Rough figures, taken from calculations and perturbed at random.

Checked the approximate r2SCAN meta-GGA complex binding energy for Ti_Si× + C_i•• → (Ti_Si–C_i)•• (> 0 is attractive) for the C-Ti pair (C_i–Ti_Si) in 4H-silicon carbide and got 1.42 eV.
Entry for vacancy-assisted diffusion of substitutional O on C sites in 3C-silicon carbide (charge state +2): approximate HSE06 hybrid DFT three-dimensional migration energy = about 5.06 eV.
Turning to a vacancy of Mg next to a vacancy of Mg in MgO (Fm-3m) (remark: the host may rearrange around v_Mg–v_Mg(+1); a lower state of v_Mg–v_Mg(+1) may be missing; v_Mg–v_Mg(0) can rearrange into a lower defect; the host may rearrange around v_Mg–v_Mg(0)), the approximate HSE06 hybrid DFT E_c − ε(0/+1) amounts to 6.76 eV.
Applied to the S-S pair (S_O–S_O) in monoclinic hafnia (remark: the host may rearrange around S_O–S_O(+8); S_O–S_O(+8) may not be converged; a level of S_O–S_O may be missing), approximate HSE06 hybrid DFT gives the metastable E_c − ε(+7/+8) as 3.91 eV.
With the approximate r2SCAN+rVV10 with HSE06 band edges functional, the p-type Schottky barrier for Na3OCl(100) (Pm-3m) covered by Al(100) (Fm-3m) (remark: this method failed a lab check: a barrier's change between two metals on one substrate) works out to about 3.30 eV.
The approximate HSE06 hybrid DFT value of the complex binding energy for neutral pair from neutral constituents (> 0 is attractive) for the Al-Al pair (Al_Hf–Al_Hf) in HZO (HfZrO4) (Pc, chemically ordered alloy) (remark: the host may rearrange around Al_Hf–Al_Hf(0)) is 1.2 eV.
We consider the Al0.25Ga0.75As/GaAs(001) heterostructure with an interfacial As atom replaced by S (1.56×10¹⁴ atoms/cm²), for which the approximate HSE06 hybrid DFT E_seg (relative to bulk Al0.25Ga0.75As) is about -0.05 eV.
For Br interstitial migration in bulk 2H-tungsten diselenide (charge state -1) (remark: r2SCAN's barrier changed by -0.36 eV from the smaller supercell to the larger, so it may not be converged in the cell's size), we find the approximate r2SCAN meta-GGA migration energy in the (0 0 1) plane to be 1.66 eV.
The approximate HSE06 hybrid DFT result for the complex binding energy for neutral pair from neutral constituents (> 0 is attractive) of Hf on Si's site next to O on N's site in β-Si3N4 (P63/m) (remark: the host may rearrange around O_N(0)) is 0.65 eV.
Within approximate r2SCAN+rVV10, the work of separation W_sep for a Ga2O3(0001) (R-3c)/CdS(111)A (F-43m) junction comes to about 0.88 J m⁻².
Entry for Ga in place of Ge or Si at the interface of Si0.75Ge0.25 on Si(110) (1.19×10¹⁴ per cm²) (remark: the alloy is an ordered stand-in): approximate r2SCAN meta-GGA substitutional impurity energy on the germanium site in the bulk region of Si0.75Ge0.25, referenced to the principal interface site = about 0.03 eV.
For MgTe(10-10) (P63mc) on top of Na3OCl(100) (Pm-3m), the CBM of MgTe relative to Na3OCl expected from approximate r2SCAN+rVV10 with HSE06 band edges is 0.40 eV.
Going by approximate HSE06 + spin-orbit coupling, the CBM of Hg0.125Mg0.875S relative to ZnS0.625Se0.0625Te0.3125 for the ZnS0.625Se0.0625Te0.3125–HgxMg1−xS (x = 0.125) heterointerface, pseudomorphic on GaAs(001) should be -0.55 eV.
